Compound, Space group, Method, Remark, Result
Ta9Ni2Rh4(1 1 2) surface, "I4/mmm, No. 139", an ML model of the study of adsorption in HSE06+D4 (starting from r²SCAN's structures), -, H adsorption energy (HSE06+D4) -1.20 eV
NdErSO6(0001) surface, "P-3, No. 147", ML-r2SCAN meta-GGA, 4f levels left out, IP 6.60 eV
Al4CO4 (010) (Cmc21) on Cu2SnTe3 (010) (Imm2), -, ML-r²SCAN+rVV10, this method failed a lab check, work of separation 0.55 J m⁻²
amorphous 62TiO2-38SrO (mol%), -, ML-r2SCAN meta-GGA, a learned potential made the glass, zero-frequency dielectric constant 18.9
AlInN2 (110) (Pmc21) [wurtzite (10-10)] on top of Si2N2O (100) (Cmc21), -, ML-r²SCAN+rVV10 with HSE06 band edges, -, valence-band offset (film minus the substrate) 0.73 eV
Y2TeO3(CO3)3, "P-1, No. 2", ML-r2SCAN meta-GGA, -, valence-band hole effective mass 8.7 mₑ
palladium diselenide (PdSe2), "Cmce, No. 64", ML-r²SCAN+rVV10, -, estimated VBM–CBM gap 0.00 eV
amorphous 50Al2O3-19.5Ga2O3-20.3ZnO-10.2SnO2 (mol%), -, ML-r2SCAN meta-GGA, a learned potential made the glass, zero-frequency dielectric constant 10.0